formula & symmetry & functional & electronic density of states at the Fermi level N(E_F) [per eV per atom] \\
\hline
Al4Au4Co & Cmmm & ML-r2SCAN meta-GGA & 0.259 \\